Rough figures, taken from calculations and perturbed at random

## monoclinic HfO2, La_Hf-Ta_Hf complex
approximate HSE06 results
-1/-2 level below the conduction band minimum: 0.35 eV

## 4H-SiC [P63mc], Sc in place of one Si atom beside a B_C substitution
approximate HSE06 results
remark: B_C–Sc_Si can rearrange into a lower defect
0/-1 level below the conduction band minimum: 1.48 eV

## monoclinic Ga2O3, S atom occupying an O site beside a Mg atom occupying a Ga site
approximate HSE06 results
+3/+1 transition level relative to the CBM (downward): 2.12 eV

## monoclinic ZrO2 [P21/c], Hf on Zr's site next to Ti on Zr's site
approximate HSE06 results
ε(+1/0) measured down from the conduction band edge: 4.97 eV

## rhombohedral LaAlO3, complex of a N atom occupying an O site and the Al vacancy
approximate HSE06 results
transition level below conduction band (-3/-4): 2.28 eV

## wurtzite GaN [P63mc], F on N's site next to S on N's site
approximate HSE06 results
charge transition level (+3/+1) below the conduction band minimum: 1.54 eV

## h-BN [P63/mmc], B on N's site next to Si on B's site
approximate HSE06 results
distance of the 0/-1 level below the conduction band: 2.21 eV

## corundum (Al2O3), Y_Al substitution paired with an O atom at an interstitial site
approximate HSE06 results
transition level below conduction band (+2/+1): 8.24 eV

## β-Si3N4, first-neighbour pair formed by substitutional P on the Si site and substitutional Hf on the Si site
approximate HSE06 results
charge transition level (+1/-1) below the conduction band minimum: 2.21 eV

## CaF2 [Fm-3m], Na substituting for Ca immediately neighbouring the Na_Ca substitutional defect
approximate HSE06 results
CBM-referenced depth of ε(0/-1): 8.37 eV

## zinc-blende ZnS, S vacancy
approximate HSE06 results
transition level below conduction band (-1/-2): -0.03 eV

## cubic diamond (C), complex of a Be atom occupying a C site and Ge in place of one C atom
approximate HSE06 results
E_C − ε(-1/-2): 0.88 eV

## wurtzite AlN [P63mc], carbon replacing a nitrogen atom
approximate HSE06 results
remark: C_N(+4) may not be converged
depth of the +4/+1 level below the CBM: 5.56 eV

## bixbyite In2O3, Sn occupying one In site directly beside the In vacancy
approximate HSE06 results
remark: the host may rearrange around Sn_In–v_In(+2); the host may rearrange around Sn_In–v_In(+1)
E_C − ε(+2/+1): 2.19 eV

## Hf0.5Zr0.5O2 in hafnia's polar orthorhombic form, with Hf and Zr in alternate (001) planes, Sr on Hf's site next to Ti on Hf's site
approximate HSE06 results
remark: the host may rearrange around Sr_Hf–Ti_Hf(0)
charge transition level (0/-2) below the conduction band minimum: 3.96 eV

## zinc-blende SiGe [F-43m], vacancy on the Si site, an ordered alloy
approximate HSE06 results
E_C − ε(-2/-3): 0.34 eV

## wurtzite ZnO, missing Zn atom
approximate HSE06 results
CBM-referenced depth of ε(0/-1): 2.43 eV

## diamond-cubic Ge [Fd-3m], C on Ge's site next to C on Ge's site
approximate HSE06 results
E_C − ε(-2/-3): -0.36 eV